# ML estimates for materials that may not exist

Hg in Pd at 750 K by ML-r2SCAN meta-GGA => free energy of solute segregation to grain boundaries -0.2 eV
Ge in Cu at 500 K by ML-r2SCAN meta-GGA => free energy of solute segregation to grain boundaries -0.4 eV
Ru solute in Rh at 400 K by ML-r2SCAN meta-GGA => free energy of solute segregation to grain boundaries -0.1 eV
F in Ir at 700 K by ML-r2SCAN meta-GGA => free energy of solute segregation to grain boundaries -1.5 eV
Mo solute in Ir at 500 K by ML-r2SCAN meta-GGA => free energy of solute segregation to grain boundaries -0.2 eV
H solute in Pt at 900 K by ML-r2SCAN meta-GGA => free energy of solute segregation to grain boundaries -0.1 eV
Y solute in Ni at 500 K by ML-r2SCAN meta-GGA => free energy of solute segregation to grain boundaries -1.7 eV
S solute in Rh at 800 K by ML-r2SCAN meta-GGA => free energy of solute segregation to grain boundaries -1.5 eV
I solute in Ag at 450 K by ML-r2SCAN meta-GGA => free energy of solute segregation to grain boundaries -0.7 eV
I solute in Ta at 600 K by ML-r2SCAN meta-GGA => free energy of solute segregation to grain boundaries -1.2 eV
Li in Cu at 650 K by ML-r2SCAN meta-GGA => free energy of solute segregation to grain boundaries -0.2 eV
Tc in Al at 400 K by ML-r2SCAN meta-GGA => free energy of solute segregation to grain boundaries -0.3 eV
B in hcp Co at 900 K by ML-r2SCAN meta-GGA => free energy of solute segregation to grain boundaries -1.3 eV
Pd in W at 550 K by ML-r2SCAN meta-GGA => free energy of solute segregation to grain boundaries -1.5 eV
Mn solute in Cu at 800 K by ML-r2SCAN meta-GGA => free energy of solute segregation to grain boundaries -0.2 eV
Ca solute in Al at 650 K by ML-r2SCAN meta-GGA => free energy of solute segregation to grain boundaries -1.1 eV
Tc solute in Ag at 650 K by ML-r2SCAN meta-GGA => free energy of solute segregation to grain boundaries 0.0 eV
Ir solute in Au at 900 K by ML-r2SCAN meta-GGA => free energy of solute segregation to grain boundaries -0.1 eV
Sn in Mo at 500 K by ML-r2SCAN meta-GGA => free energy of solute segregation to grain boundaries -0.9 eV
Zr in Mo at 550 K by ML-r2SCAN meta-GGA => free energy of solute segregation to grain boundaries -0.6 eV
Al solute in Ir at 600 K by ML-r2SCAN meta-GGA => free energy of solute segregation to grain boundaries -0.2 eV
Cr solute in Ag at 750 K by ML-r2SCAN meta-GGA => free energy of solute segregation to grain boundaries 0.0 eV
Br solute in Cu at 900 K by ML-r2SCAN meta-GGA => free energy of solute segregation to grain boundaries -1.1 eV
Ga solute in Ti at 450 K by ML-r2SCAN meta-GGA => free energy of solute segregation to grain boundaries -0.2 eV